Estimates for ideal, clean interfaces

| Compound | Functional | Remark | Interfacial work of separation [J m-2] |
|---|---|---|---|
| CuAu (110) (P4/mmm) deposited on W5Si3 (100) (I4/mcm) | estimated r2SCAN+rVV10 | - | 2.7 |
| Pm-3m HfIr3(100) on I41/amd Sn(110) | estimated r2SCAN+rVV10 | - | 3.9 |
| Sc3InN (111) (Pm-3m) deposited on MoSi2 (101) (I4/mmm) | estimated r2SCAN+rVV10 | - | 3.3 |
| MoC (10-10) (P-6m2) deposited on NaYS2 (10-11) (R-3m) | estimated r2SCAN+rVV10 | this method failed a lab check: work of separation | 0.5 |
| Pm-3n V3Ge(100) on I41/a ZrGeO4(001) | estimated r2SCAN+rVV10 | this method failed a lab check: work of separation | 2.5 |
| BaTiO3 (100) (Amm2) deposited on Cu2CdSnS4 (001) (I-42m) | estimated r2SCAN+rVV10 | - | 0.9 |
| Cu (100) (Fm-3m) deposited on BaGeF6 (10-10) (R-3m) | estimated r2SCAN+rVV10 | this method failed a lab check: work of separation | 0.4 |
| W2C (010) (Pbcn) deposited on Nb2B3 (010) (Cmcm) | estimated r2SCAN+rVV10 | - | 4.8 |